Approximate values: calculated results with some random noise added.

Within approximate r2SCAN+rVV10 with HSE06 band edges, the valence band offset of LaOCl with respect to InOCl for an InOCl/LaOCl van der Waals heterostructure (remark: this method failed a lab check: barrier for holes) comes to 1.11 eV.
We consider WS2 on Cu2WS4 (remark: this method failed a lab check: barrier for holes), for which the approximate r2SCAN+rVV10 with HSE06 band edges valence band offset of Cu₂WS₄ with respect to WS₂ is -0.34 eV.
What does approximate r2SCAN+rVV10 with HSE06 band edges give for the valence band offset of Mo₀.₇₅W₀.₂₅S₂ with respect to AlOCl of an AlOCl/W₀.₂₅Mo₀.₇₅S₂ van der Waals heterostructure (remark: this method failed a lab check: barrier for holes)? 2.56 eV.
For HfSe2 on WTeS (remark: this method failed a lab check: barrier for holes), the approximate r2SCAN+rVV10 with HSE06 band edges valence band offset of WTeS with respect to HfSe₂ is about -0.7 eV.
Checked the approximate r2SCAN+rVV10 with HSE06 band edges valence band offset of MgPSe₃ with respect to MoS₂ for a MoS₂/MgPSe₃ van der Waals heterostructure (remark: this method failed a lab check: barrier for holes) and got -1.15 eV.
System: an In2Se3-down/In2Se3-up van der Waals heterostructure (remark: unreliable, as it has next to no gap; this method failed a lab check: barrier for holes); functional: approximate r2SCAN+rVV10 with HSE06 band edges; valence band offset of In₂Se₃-up with respect to In₂Se₃-down: -1.6 eV.
The approximate r2SCAN+rVV10 with HSE06 band edges prediction for the valence band offset of ZrSe₃ with respect to In₂Se₃-oct of an In2Se3-oct/ZrSe₃ van der Waals heterostructure (remark: unreliable, as it has next to no gap; this method failed a lab check: barrier for holes) is 0.82 eV.
Next is PtS2 on WSe2 (remark: this method failed a lab check: barrier for holes), where approximate r2SCAN+rVV10 with HSE06 band edges puts the valence band offset of WSe₂ with respect to PtS₂ at 1.8 eV.
The approximate r2SCAN+rVV10 with HSE06 band edges result for the valence band offset of MgPSe₃ with respect to MoS₂ of MoS2 on MgPSe3 (remark: this method failed a lab check: barrier for holes) is -0.44 eV.
Approximate r2SCAN+rVV10 with HSE06 band edges puts the valence band offset of MoSTe with respect to Mo₀.₇₅W₀.₂₅Se₂ for a W₀.₂₅Mo₀.₇₅Se₂/MoSTe van der Waals heterostructure (remark: this method failed a lab check: barrier for holes) at 0.71 eV.
Q: What is the approximate r2SCAN+rVV10 with HSE06 band edges valence band offset of HfNBr with respect to WSTe for a WSTe/HfNBr van der Waals heterostructure (remark: this method failed a lab check: barrier for holes)? A: about -2.09 eV.
Applied to a ZrSe₃/InSe van der Waals heterostructure (remark: this method failed a lab check: barrier for holes), approximate r2SCAN+rVV10 with HSE06 band edges gives the valence band offset of InSe with respect to ZrSe₃ as about -0.9 eV.
Going by approximate r2SCAN+rVV10 with HSE06 band edges, the valence band offset of WTe₂ with respect to GaS for GaS on WTe2 (remark: this method failed a lab check: barrier for holes) should be 2.4 eV.
As for a BiOCl/SiH van der Waals heterostructure (remark: this method failed a lab check: barrier for holes), the valence band offset of SiH with respect to BiOCl with approximate r2SCAN+rVV10 with HSE06 band edges comes out at about 2.1 eV.
The approximate r2SCAN+rVV10 with HSE06 band edges result for the valence band offset of BiTeI with respect to BiTeBr of BiTeBr on BiTeI (remark: this method failed a lab check: barrier for holes) is 0.58 eV.
